At the ML-r2SCAN level, the (101) surface of Zr2Ga3FeS10 in P-1 shows a surface energy of 0.3 J/m2.